Estimates, from a fitted model

compound | ML-estimated high-frequency dielectric constant
Ba2Mg2Co12O22 is 5.5
Sn2Sb2Te4Se is 37.3
PtZr0.4Ge0.6O3 is 5.5
KAs5S8 is 6.6
LaSbS4 is 6.8
CoEuO3 perovskite is 7.4
Sn0.85Pb0.15I2 is 7.6
TaNdS4 is 8.9
CuH2 is 6.5
NaGaP2O7 (P21) is 2.64
Ag0.16Cu0.84Cl is 3.67
Cu2ZnGeO0.21Se3.79 is 8.9
Ba2Hf3Mn2F24 is 2.25
CdTa2O6 is 4.78
KS3 is 4.19
HgB0.98Br0.02Ge4N4 (Pbcm, #57) is 6.4